In place of calculations or measurements, all entries below give a machine-learned model's estimate of what the named method would yield. Some random noise has been added.

Method: ML-estimated HSE06 hybrid DFT; property: attachment energy (one extra neutral interstitial joining a neutral cluster, positive if bound); structure: one O atom in an interstitial position added to the vacancy-centred MgV cluster in α-germanium; value: 2.0 eV.
If ML-estimated HSE06 hybrid DFT is used for a Sc–Cr defect pair (Sc_i–Cr_i) in zincblende SiGe (chemically ordered alloy), the resulting Eb for neutral pair from neutral constituents (energy cost of separating the pair) is 1.1 eV.
Modelling a Co atom occupying a Si lattice site paired with the Au interstitial in zinc-blende SiGe (long-range-ordered alloy) with ML-estimated HSE06 hybrid DFT, one finds that the complex binding energy for neutral pair from neutral constituents (> 0 is attractive) is 2.4 eV.
The interstitial binding energy (relative to the existing neutral cluster and a distant neutral interstitial, positive if bound) that ML-estimated HSE06 hybrid DFT assigns to Ge containing an extra Ag atom between lattice sites attached to a cluster of four Te substituted next to a vacancy is 1.2 eV.
Entry for the complex formed by Mg on a lattice site and Co on a lattice site (Mg(Si)–Co(Si)) in elemental silicon-I: ML-estimated HSE06 hybrid DFT binding energy (positive if they attract) (between neutral defects) = 1.0 eV.
